Crystal	Theory	Remark	Work of separation [J/m²]
Tl(0001) [P6$_{3}$/mmc] on top of SnO$_{2}$(101) [P4$_{2}$/mnm]	ML-r2SCAN+rVV10	this method failed a lab check	1.19